Neural-network predictions for real and hypothetical materials (not simulated directly)

crystal & space group & functional & refractive index at 589 nm (along c) \\
\hline
BiGaP2O8 & P-3m1 & ML-r²SCAN shifted to the HSE06 gap + spin-orbit coupling & 1.93 \\
Cs3TaPo2Te2 & Fmm2 & ML-r²SCAN+rVV10 shifted to the HSE06 gap & 2.62 \\
Cu$_{3}$Ge(OH)$_{6}$Cl$_{2}$ & R-3m & ML-r²SCAN shifted to the HSE06 gap & 1.78 \\
Cs$_{2}$GePtPb$_{3}$Br$_{4}$F$_{10}$ & P4mm & ML-r²SCAN shifted to the HSE06 gap + spin-orbit coupling & 1.94 \\